Surrogate-model predictions

crystal  theory  remark  work of separation [J/m²]
CsPbF3 (110) with an Ir (110) overlayer  ML-r²SCAN+rVV10  this method failed a lab check: work of separation  1.16